Estimated by a model fitted to DFT

ML-predicted HSE06 hybrid DFT run on 4H-silicon carbide (P63mc, hexagonal), Cr–B complex (Cr_i–B_C) finished: binding energy of the complex (EF at the VBM, energy released on pairing) = 1.53 eV